Surrogate-model predictions

The B_Hf-F_O complex in polar orthorhombic HfO2 was studied in ML-HSE06, where its pair binding energy at total charge 0 equals 0.9 eV.

Within estimated r2SCAN, interstitially diffusing Au in the 0 charge state in diamond is found to have a kinetic barrier to long-range diffusion of 4.48 eV.

Within ML-HSE06, a nearest-neighbor pair of zirconium substituting for scandium and a Na_Sc substitution in cubic Sc2O3 (Ia-3) (remark: shallow levels aren't counted) is found to have a ε(+1/-1) referenced to the valence band edge of 0.84 eV.

Cl on C's site next to interstitial Cu in 4H-SiC was studied in ML-predicted HSE06 (remark: shallow levels aren't counted), where its ε(+1/0) above the valence band maximum equals 2.48 eV.